Estimated by a model fitted to DFT

cubic iridium(110)/β-DyH$_2$(111) by ML-r2SCAN+rVV10 -> W$_{sep}$ 3.81 J m-2
hexagonal Zr$_5$Si$_3$(10$\bar{1}$0)/β-Co(110) by ML-r2SCAN+rVV10 -> W$_{sep}$ 4.23 J m-2